Estimates, from a fitted model

For each compound: ML-estimated formation enthalpy [eV per atom]; ML-estimated thermal conductivity κ [W m⁻¹ K⁻¹]; ML-estimated melting point [K]; ML-estimated bulk modulus B [GPa]
Cs3Tm2H6N3O12: -1.4 0.91 717 27
Sr<sub>2</sub>Tm<sub>6</sub>CrO<sub>14</sub>: -3.5 2.02 2155 140
CaPr<sub>2</sub>: -0.05 12.4 1048 25
Rb<sub>3</sub>Ta<sub>3</sub>TlF<sub>19</sub>: -3.3 0.72 628 17
GaPdSe: -0.62 8.3 1118 78
Sc<sub>5</sub>B<sub>3</sub> (space group P6<sub>3</sub>/mcm): -0.59 18.1 1795 100
Ag<sub>2</sub>V<sub>4</sub>S<sub>11</sub>: -0.72 1.77 1120 53
Tb<sub>2</sub>Te<sub>2</sub>O<sub>7</sub>: -2.5 1.82 1595 90
KNb<sub>3</sub>O<sub>5</sub>: -2.5 19.5 2041 160
Sr<sub>3</sub>N<sub>2</sub>: -0.70 2.41 1527 61
Ga(BrO<sub>3</sub>)<sub>3</sub>: -0.33 1.94 563 26
Fe<sub>2.82</sub>Ga<sub>0.18</sub>O<sub>4</sub>: -1.7 6.9 1674 180
TiNiF<sub>6</sub>: -3.1 3.07 1014 20
Y<sub>5</sub>Ir<sub>24</sub>: -0.28 21.7 2444 240
SiGa<sub>2</sub>O<sub>5</sub>: -2.6 6.5 1792 150
Ni<sub>2</sub>TiPd: -0.52 17.3 1632 200
HoTaSe<sub>4</sub>: -1.3 1.40 1618 47
MnBa<sub>6</sub>O<sub>8</sub>: -2.7 1.25 1767 80
ScAu<sub>5</sub> (space group F-43m): -0.41 40.4 1397 140
ordered Mg<sub>0.5</sub>Zn<sub>0.5</sub>: -0.12 68 830 52
GeH<sub>3</sub>F<sub>7</sub>: -2.1 1.85 268 12
TaAg: 0.16 41.5 1789 160
Al<sub>2</sub>Ge<sub>4</sub>O<sub>11</sub>: -2.4 9.1 1419 56
RhBrF<sub>6</sub>: -1.3 1.47 463 17
Li<sub>3</sub>B<sub>6</sub>ClO<sub>10</sub>: -2.6 3.40 1167 71
GeI<sub>4</sub>S: -0.19 0.68 450 11
Ce<sub>0.1</sub>Gd<sub>0.9</sub>: -0.09 5.8 1430 36
RbBi3O5: -1.4 1.18 1066 31
AgSi: 0.09 23.0 952 90
CeCd2 (space group Fd-3m): -0.34 12.7 1212 53
Te<sub>2</sub>Cu<sub>3</sub>Au: -0.12 0.87 1095 61
FeSn<sub>4</sub>: -0.02 13.4 820 74